Estimates for ideal, clean interfaces

* PtSi (100) [Pnma]/BaTe3 (101) [P-421m] junction: estimated r2SCAN+rVV10 (remark: this method failed a lab check: work of separation) work of separation 1.28 J/m²
* HoRh (100) [Pm-3m]/Ti5Se4 (110) [I4/m] junction: estimated r2SCAN+rVV10 work of separation 2.35 J/m²
* Fe3Al (100) [Fm-3m]/Ba3Nb2O8 (01-12) [R-3m] junction: estimated r2SCAN+rVV10 (remark: this method failed a lab check: work of separation) work of separation 1.02 J/m²
* Co (10-10) [P63/mmc]/TiO2 (101) [I41/amd] junction: estimated r2SCAN+rVV10 (remark: this method failed a lab check: work of separation) work of separation 1.31 J/m²
* NiSb2 (110) [Pnnm]/NaTmS2 (10-14) [R-3m] junction: estimated r2SCAN+rVV10 (remark: this method failed a lab check: work of separation) work of separation 1.07 J/m²
* HoRh (100) [Pm-3m]/TaSi2 (10-10) [P6422] junction: estimated r2SCAN+rVV10 work of separation 4.63 J/m²
* Ti5Si3 (10-10) [P63/mcm]/W (110) [Pm-3n] junction: estimated r2SCAN+rVV10 work of separation 5.29 J/m²
* ZrB2 (10-11) [P6/mmm]/LaGaO3 (100) [Pnma] junction: estimated r2SCAN+rVV10 (remark: this method failed a lab check: work of separation) work of separation 2.09 J/m²
* Fdd2 PtF4(100) on P-3m1 MgI2(0001): estimated r2SCAN+rVV10 work of separation 0.25 J/m²
* BiPO4 (0001) [P3121]/SnS2 (0001) [P-3m1] junction: estimated r2SCAN+rVV10 work of separation 0.18 J/m²
* Cu2ZnSnS4 (001) [I-4]/Si (100) [Fd-3m] junction: estimated r2SCAN+rVV10 work of separation 1.93 J/m²
* PdGa (111) [P213]/Te (10-10) [P3121] junction: estimated r2SCAN+rVV10 (remark: this method failed a lab check: work of separation) work of separation 1.53 J/m²
* ThN (100) [Fm-3m]/UO3 (100) [Pm-3m] junction: estimated r2SCAN+rVV10 (remark: this method failed a lab check: work of separation) work of separation 2.7 J/m²
* Fm-3m Th(100) on P-62m Yb3Si5(10-11): estimated r2SCAN+rVV10 work of separation 2.46 J/m²
* NdPO4 (001) [P21/c]/Ag2GeS3 (100) [Cmc21] junction: estimated r2SCAN+rVV10 work of separation 0.38 J/m²
* PrCd (100) [Pm-3m]/LuIr2 (111) [Fd-3m] junction: estimated r2SCAN+rVV10 work of separation 3.83 J/m²
* Sr2NBr (0001) [R-3m]/Bi2O2Te (112) [I4/mmm] junction: estimated r2SCAN+rVV10 work of separation 0.39 J/m²
* F-43m BeS(110) on P42/mnm SnO2(101): estimated r2SCAN+rVV10 work of separation 2.03 J/m²
* Hf (0001) [P63/mmc]/Mg2Ge (111) [Fm-3m] junction: estimated r2SCAN+rVV10 (remark: this method failed a lab check: work of separation) work of separation 1.72 J/m²
* Y (0001)/antifluorite-type Na2O (110) stack: estimated r2SCAN+rVV10 (remark: this method failed a lab check: a work of adhesion's change between two substrates) work of separation 1.54 J/m²
* Rh (111)/V-terminated aluminium diboride-type VB2 (0001) stack: estimated r2SCAN+rVV10 (remark: this method has passed no lab check, and failed one on pairs that react) work of separation 6.19 J/m²
* ScNi2 (111) [Fd-3m]/YPd3 (110) [Pm-3m] junction: estimated r2SCAN+rVV10 work of separation 4.04 J/m²
* NiGe (101) [Pnma]/Ag3AsS4 (010) [Pmn21] junction: estimated r2SCAN+rVV10 (remark: this method failed a lab check: work of separation) work of separation 1.55 J/m²
* Os (0001)/M′-fergusonite-type YTaO4 (−111) stack: estimated r2SCAN+rVV10 (remark: this method failed a lab check: a work of adhesion's change between two substrates) work of separation 1.4 J/m²
* ScAs (100) [Fm-3m]/YPt2 (111) [Fd-3m] junction: estimated r2SCAN+rVV10 work of separation 2.06 J/m²
* YSi2 (001) [I41/amd]/LaH2 (110) [Fm-3m] junction: estimated r2SCAN+rVV10 work of separation 1.53 J/m²
* Pa-3 SrN2O6(100) on P-43m Cu3TaSe4(100): estimated r2SCAN+rVV10 work of separation 0.39 J/m²
* ZrSiO4 (110) [I41/amd]/Se (10-10) [P3121] junction: estimated r2SCAN+rVV10 work of separation 0.21 J/m²
* P-3m1 PtS2(0001) on F-43m SiC(111)A: estimated r2SCAN+rVV10 work of separation 1.65 J/m²
* Bi3Se4 (0001) [R-3m]/TaB2 (10-11) [P6/mmm] junction: estimated r2SCAN+rVV10 work of separation 0.95 J/m²
* FeB (210) [Pnma]/Au2O3 (110) [Fdd2] junction: estimated r2SCAN+rVV10 (remark: this method failed a lab check: work of separation) work of separation 3.95 J/m²
* TaO2 (101) [P42/mnm]/PtSi (100) [Pnma] junction: estimated r2SCAN+rVV10 work of separation 2.08 J/m²